Rough figures, taken from calculations and perturbed at random.

The value we adopt for the approximate r²SCAN E_bind of the vacancy-impurity complex (attractive if > 0) of diffusion of Mo-site Ti via Mo vacancies in Mo (molybdenum) is -0.1 eV.
Next is the V_{Ga}-N_{O} associate in beta-gallium oxide (C2/m) (remark: N_O–v_Ga can rearrange into a lower defect), where approximate r²SCAN puts the metastable trap level Et − Ev (2-/3-) at 1.2 eV.
Next is the Sb-for-Ge substitution at site 4 in plane 2 of the a-Ti₀.₃₃(Si,Ge)0.67-on-Si₀.₅Ge₀.₅ contact (coordination 1 Ti + 3 Ge + 1 Si, sample 4), where approximate HSE06 + spin-orbit coupling puts the ΔE_seg (bulk reference) at -0.4 eV.
The entry for the Sn-for-Si substitution at plane 2, site 1 (4-fold coordinated by Si) in a-Mo₀.₃₃Si₀.₆₇-on-Si contact sample 3 records the approximate HSE06 + spin-orbit coupling electron injection barrier shift as about -0.1 eV.
Density functional theory with approximate HSE06 puts the partitioning energy (bulk Al₀.₅Ga₀.₅As minus bulk GaAs) for the Zn-on-Al or Zn-on-Ga substitutional defect at the interface of Al₀.₅Ga₀.₅As on (001) GaAs (1.56×10¹⁴ per cm²) at about 0.19 eV.
Within the approximate HSE06 approximation, the pair binding energy (positive means attraction) for Fermi energy at the conduction band edge for the Oᵢ-Fᵢ associate in Ge (germanium) takes the value 0.04 eV.
The approximate r2SCAN+rVV10 value of the work of separation without relaxation for 1L-PtTe₂ in contact with Co (10-10) is 1.54 J/m^2.
